crystal & symmetry & method & C12 [GPa] \\
\hline
La4Ru & R-3m & ML-DFT-r2SCAN & 20 \\
BaZnCo2F8 & P-1 & ML-r2SCAN+U & 40 \\
GaSn2F11 & I4/mcm & ML-DFT-r2SCAN & 57 \\
Li10Si4Sn5O22 & P-4 & ML-DFT-r2SCAN & 46 \\
YHg & Cmcm & ML-DFT-r2SCAN & 45 \\
Sr2AgGa & P2_1/m & ML-DFT-r2SCAN & 22 \\
NiAlCrO4 & Imma & ML-r2SCAN+U & 126 \\
Ca3BiO3Br3 & Pnma & ML-DFT-r2SCAN & 26 \\
Zn2HfGeW2O12 & Pnc2 & ML-DFT-r2SCAN & 146 \\
Mg2Ti3Al2Mo3C4 & C2 & ML-DFT-r2SCAN & 79 \\
Sr3YAl3In & Pmm2 & ML-DFT-r2SCAN & 24 \\
Ba2Sc6Ge2Pt7 & P-4m2 & ML-DFT-r2SCAN & 74 \\
Sr2Zn8Cu3Ni4Mo2 & P-3 & ML-DFT-r2SCAN & 70 \\
ScZr3Sb2 & P4mm & ML-DFT-r2SCAN & 103 \\
Ba5BiN4F2 & Amm2 & ML-DFT-r2SCAN & 34 \\
Mg3Al11Si3P17 & P1 & ML-r2SCAN+rVV10 and r2SCAN & 55 \\
La3RuZn3Ag2 & P-62m & ML-DFT-r2SCAN & 52 \\
BaNi3TeS9 & Aem2 & ML-r2SCAN and HSE06 & 25 \\
Sr15In4Ga3Pt2 & R-3m & ML-DFT-r2SCAN & 16 \\
Ba2Zn4Sn3Sb & P-4m2 & ML-DFT-r2SCAN & 41 \\
KSnF3 & P-1 & ML-r2SCAN+rVV10 & 13 \\
Ba6RhPdAg2 & P2_1/c & ML-DFT-r2SCAN & 15 \\
Ca2CdAsN & I4mm & ML-DFT-r2SCAN & 32 \\
Sr2SnGe & P2_1/m & ML-DFT-r2SCAN & 21 \\
Al2Se2Te & I4_1md & ML-r2SCAN+rVV10 & 11 \\
NbV3C2As2 & P3m1 & ML-DFT-r2SCAN & 126 \\
Ba2La3Si2Ni3O8 & P-1 & ML-DFT-r2SCAN & 69 \\
Y5Ir4As10 & P4/mbm & ML-DFT-r2SCAN & 83 \\
Y4Ag4Sb3As2 & P-43m & ML-DFT-r2SCAN & 54 \\
ScTi4Zn5 & P4/mmm & ML-DFT-r2SCAN & 93 \\
AgGeAsS & P6_3/mmc & ML-r2SCAN+rVV10 & 51 \\
Ba3U2Ta15In8Pd2 & Pnnm & ML-DFT-r2SCAN & 55 \\